Machine-learning estimates for real and hypothetical materials (not calculations).

* (010) ordered Sr₃NbTe₀.₂₅Se₀.₇₅P₃ surface (Pna2₁, #33): ML-r2SCAN+rVV10 ionization energy 3.63 eV
* (101̄1) ZnAg₃O₂ surface (P6₃/mmc, #194): ML-r²SCAN work function φ 5.06 eV